Estimates, from a fitted model

# ML-estimated specific resistance [μΩ cm]; ML-estimated volume per atom [Å³]; ML-estimated formation enthalpy [eV/atom]
Pr0.85Dy0.15Ni2B2C | 37, 11.43, -0.47
NiGaSi | 15, 13.76, -0.38
yttrium aluminum antimonide (YAl1.6Sb0.4) | 48, 21.8, -0.66
Hf3VIn intermetallic | 90, 20.5, -0.21
zirconium lithium oxide (Zr4Li2O) | 57, 17.38, -0.94
Ho2Ge5Ir3 | 190, 17.62, -0.77
LuPAu | 80, 19.05, -0.97
CeMgZn7Ag3Au | 32, 17.44, -0.25
aluminum neodymium gold oxide (Al4NdAuO2) | 51, 15.66, -1.66
Li2Cu intermetallic | 8, 15.46, -0.01
NdCu3Al intermetallic | 30, 16.64, -0.33
Eu5MnCd3 | 140, 32.2, -0.28
holmium silver silicide (HoAgSi) | 90, 19.50, -0.63
P4/nmm Sm2Ga9Si2Ni | 36, 18.04, -0.46
Ho0.75Tb0.25AgPb intermetallic | 59, 24.4, -0.48
chromium iron arsenide (Cr0.89Fe1.11As) | 270, 13.02, -0.22
NbPtSn | 150, 18.81, -0.49
NaPr | 37, 37.6, 0.05
Cr6Se2S | 280, 14.55, -0.39
TaNi4 | 36, 11.91, -0.27
titanium ruthenium carbide (Ti3RuC2) | 61, 11.97, -0.82
Tl0.01Bi0.99 intermetallic | 90, 34.7, 0.00
C0.94InN0.06Ti2 | 23, 14.86, -0.76
gadolinium nickel phosphide (Gd6Ni16P7) | 90, 14.15, -0.92
platinum antimonide (PtSb4) | 100, 26.0, -0.34
yttrium cobalt silicide (Y5Co4Si14) | 61, 16.12, -0.67
Pnma EuSrCd | 73, 39.0, -0.31
MnAgP0.1As0.9 | 220, 17.83, -0.15
titanium germanide (Ti3Ge2) | 90, 16.17, -0.73
Ti2SbO2 | 320, 15.02, -2.23
Zr4Rh2Tl intermetallic | 180, 19.68, -0.62
LaCo2 intermetallic | 79, 16.89, -0.10